a-YSiTeSe (atomic ratio Y:Si:Te:Se = 11:12:52:25) was studied in ML-r2SCAN (remark: a learned potential made the glass), where its ε$_{s}$ equals 17.
P-3m1 Sb2Te(0001) on Pmmn TaNi3(001) was studied in ML-r²SCAN+rVV10 (remark: this method failed a lab check), where its ideal work of separation equals 2.0 J/m2.